Compound	Symmetry	Case	Method	Result
amorphous gallium-germanium-selenium-sulfur (11 at.% Ga, 13 at.% Ge, 14 at.% Se and 62 at.% S)	-	-	an ML model of a learned potential	density 2.84 g/cm³
AlIn3Se3S2	P-4	(110)-oriented surface, from the bulk band edges	ML-HSE06	ionization energy 5.89 eV
chalcopyrite AgInTe2(001) grown on palmierite-type Ba3V2O8(0001)	-	-	ML-r²SCAN+rVV10 with HSE06 band edges	valence offset (film less substrate) 0.50 eV
LiHfO4	C2/c	at 300 K	ML-r2SCAN	isotopically pure lattice thermal conductivity 5.3 W/(m K)